Estimates from a network trained on simulations for known or invented materials.

Sr0.5Pb0.5Zr0.75Hf0.25O3/KTaO3 on Ba0.5Pb0.5TiO3(001) / an ML model of a dielectric-dependent hybrid+SOC (remark: this method failed a lab check) / band offset CBM(KTaO3) − CBM(Sr0.5Pb0.5Zr0.75Hf0.25O3): -1.33 eV